Estimates for ideal, clean interfaces

With ML-estimated r2SCAN+rVV10, we obtain for Fm-3m NiSi2(110) on R-3m Sr3P2O8(01-12) (remark: this method failed a lab check: work of separation) a W_sep of 0.6 J/m^2.
Calculations on Im-3m Nb(110) on I4/m Ta4N5(100) with ML-estimated r2SCAN+rVV10 yield a W_sep of 3.8 J/m^2.
Calculations on the MgF2(110)/SrMg2N2(0001) interface with ML-estimated r2SCAN+rVV10 yield a W_sep of 0.7 J/m^2.
With ML-estimated r2SCAN+rVV10, we obtain for the Ru2Si(010)/Zr(10-10) interface a W_sep of 4.5 J/m^2.
Calculations on the hexagonal CdSe(10-10)/ZnWO4(110) interface with ML-estimated r2SCAN+rVV10 yield a W_sep of 0.7 J/m^2.
With ML-estimated r2SCAN+rVV10, we obtain for Pnma PdGe(111) on I41/a BaAu2O4(110) (remark: this method failed a lab check: work of separation) a W_sep of 2 J/m^2.
With ML-estimated r2SCAN+rVV10, we obtain for the Ba2Nb5O9(001)/TiAlN2(001) [rock salt (100)] interface a W_sep of 3.1 J/m^2.
With ML-estimated r2SCAN+rVV10, we obtain for the MgGeP2(110)/LaSF(001) interface a W_sep of 0.8 J/m^2.
With ML-estimated r2SCAN+rVV10, we obtain for Fm-3m ScSb(100) on Pm-3m Na3OCl(100) (remark: this method failed a lab check: work of separation) a W_sep of 1 J/m^2.
With ML-estimated r2SCAN+rVV10, we obtain for the As(0001)/HfSi2(010) interface a W_sep of 1.8 J/m^2.
With ML-estimated r2SCAN+rVV10, we obtain for the V2O5(001)/WSe2(0001) interface a W_sep of 0.2 J/m^2.
With ML-estimated r2SCAN+rVV10, we obtain for the MoB2(10-14)/RuAl(100) interface a W_sep of 5 J/m^2.